Machine-learning estimates, not calculations

Task: estimate the surrogate r2SCAN+rVV10 result for CoSn2(101) [I4/mcm] on top of TiC(100) [Fm-3m].
Answer: work per unit area to separate the interface into two free surfaces 1.57 J/m²

Q: What does surrogate r2SCAN+rVV10 give for C(0001) [P6_3/mmc] on top of RbLaO2(10-14) [R-3m] (remark: this method failed a lab check: work of separation)?
A: The work per unit area to separate the interface into two free surfaces is 0.36 J/m².

Q: What does surrogate r2SCAN+rVV10 give for P63/mcm Zr5Ge3(10-10) on R-3m KDyS2(10-14) (remark: this method failed a lab check: work of separation)?
A: The work per unit area to separate the interface into two free surfaces is 1.57 J/m².

Task: estimate the surrogate r2SCAN+rVV10 result for P-4m2 InGaAs2(100) [zincblende (110)] on R-3m NaInSe2(11-20).
Answer: work per unit area to separate the interface into two free surfaces 0.9 J/m²